{"compound": "(101)-oriented TlCuBe2 surface", "space_group": "P4/mmm, no. 123", "method": "ML-r2SCAN", "WF [eV]": 4.26}
{"compound": "ScAlHg4Sb2Se8", "space_group": "Cmmm", "method": "ML-r2SCANh", "estimated band gap Eg [eV]": 0.64}
{"compound": "Rh4Ga3Si", "space_group": "I4/mmm", "method": "ML-r2SCAN", "formation energy from the elements [eV per atom]": -0.67}
{"compound": "Ga on a SiGe (110) substrate", "method": "ML-r2SCAN with HSE06 band edges", "remark": "this method failed a lab check", "φBn [eV]": 0.89}
{"compound": "Ba5SrO6", "space_group": "C2/m", "system": "Cl on O's site", "method": "ML-HSE06", "remark": "further charges may be stable", "(+/0) charge transition level above the VBM [eV]": 3.49}
{"compound": "amorphous Cu55Mn45 oxide", "method": "ML-r2SCAN+rVV10", "remark": "a learned potential made the glass", "gravimetric density [g/cm³]": 4.97}
{"compound": "C6H18N2O6P2", "space_group": "P21/c", "method": "ML-r2SCAN+rVV10", "me* [m_0]": 1.33}
{"compound": "Mg3Co2H12", "space_group": "P-4m2", "method": "ML-r2SCAN", "high-frequency relative permittivity": 4.42}
{"compound": "Cs2NbF6", "space_group": "P-62m, no. 189", "method": "ML-HSE06", "high-frequency relative permittivity": 2.22}
{"compound": "CsAgZrS3", "space_group": "P21/m, no. 11", "method": "ML-r2SCAN", "estimated band gap Eg [eV]": 1.10}
{"compound": "GaSbTe3", "space_group": "Pnma, no. 62", "method": "ML-r2SCAN+rVV10", "static k value": 26.1}
{"compound": "Y5Ti5Zn4Ga2", "space_group": "Cm, no. 8", "method": "ML-r2SCAN", "free-carrier plasma frequency [eV]": 1.38}
{"compound": "InSiO3", "space_group": "P-31m", "system": "In vacancy, in the growth that favours it most", "method": "ML-r2SCAN with HSE06 band edges", "remark": "further charges may be stable", "defect formation enthalpy with the Fermi energy at midgap [eV]": 6.02}
{"compound": "Ni4PdAu", "space_group": "I4/mmm, no. 139", "method": "ML-PBEsol", "estimated band gap Eg [eV]": 0.00}
{"compound": "Ca2HgMgSe4", "space_group": "I-42m, no. 121", "method": "ML-r2SCAN", "estimated band gap Eg [eV]": 1.93}
{"compound": "potassium hexaiodotellurate", "space_group": "P21/c, no. 14", "system": "interstitial H (H(i))", "method": "ML-DD-RSH-CAM", "remark": "further charges may be stable", "(+/0) charge transition level above the VBM [eV]": 1.54}
{"compound": "In0.25Al0.1875Ga0.5625As–In0.0625Ga0.9375As0.875P0.125 heterointerface grown on GaAs(001)", "method": "ML-HSE06+SOC", "remark": "this method failed a lab check", "barrier height for holes going from the first layer to the second layer [eV]": 0.03}
{"compound": "Hf6ZnIn3", "space_group": "P21/m, no. 11", "method": "ML-r2SCAN", "estimated band gap Eg [eV]": 0.00}
{"compound": "BaCuBSe3", "space_group": "P21, no. 4", "method": "ML-HSE06", "high-frequency relative permittivity": 5.28}
{"compound": "HfTaAl3Ga3Pd4", "space_group": "P4/mmm", "system": "(001) surface", "method": "ML-PBEsol", "WF [eV]": 4.40}
{"compound": "RbSiAsTe", "space_group": "P63mc, no. 186", "system": "Si-on-As antisite (Si(As)), in the growth that favours it most", "method": "ML-r2SCAN with HSE06 band edges", "remark": "further charges may be stable", "defect formation enthalpy with the Fermi energy at midgap [eV]": 1.17}
{"compound": "Pt (001) on top of LaGaO3 (100)", "method": "ML-r2SCAN+rVV10", "remark": "this method failed a lab check", "ideal work of separation [J/m2]": 1.61}
{"compound": "β-Al0.75In0.5Ga0.75O3–β-(InxGa1−x)2O3 (x = 0.125) heterointerface grown on β-Al0.5In0.25Ga1.25O3(001)", "method": "an ML model of a dielectric-dependent hybrid+SOC", "remark": "this method failed a lab check", "barrier height for electrons going from the first layer to the second layer [eV]": -0.21}
{"compound": "CoSnCrO4", "space_group": "Imma", "method": "ML-r2SCAN+U", "B0 [GPa]": 172}